Estimated by a model fitted to DFT

orthorhombic CsS (101) with a cubic Cs2PbCl6 (110) overlayer by ML-predicted r²SCAN+rVV10 -> work of separation 0.42 J/m²
β-TeO3 (0001) with a hexagonal TaSi2 (0001) overlayer by ML-predicted r²SCAN+rVV10 (remark: this method failed a lab check: work of separation) -> work of separation 5.24 J/m²
F-43m SiGe(110) on P213 ZrOS(100) by ML-predicted r²SCAN+rVV10 -> work of separation 1.6 J/m²
P63/mmc Hf(10-11) on P-62m Pd2Ge(10-10) by ML-predicted r²SCAN+rVV10 -> work of separation 4.03 J/m²
tetragonal CdSnAs2 (110) with a CsCl-type YAg (110) overlayer by ML-predicted r²SCAN+rVV10 (remark: this method failed a lab check: work of separation) -> work of separation 1.99 J/m²
Pb (001)/ζ-Fe2N-structured V2C (111) interface by ML-predicted r²SCAN+rVV10 (remark: this method has passed no lab check, and failed one on pairs that react) -> work of separation 1.97 J/m²
Fm-3m InTe(100) on Pm-3m MgPd(110) by ML-predicted r²SCAN+rVV10 -> work of separation 1.34 J/m²
P63mc AlN(0001)A on Fm-3m Li2O(111) by ML-predicted r²SCAN+rVV10 -> work of separation 2.36 J/m²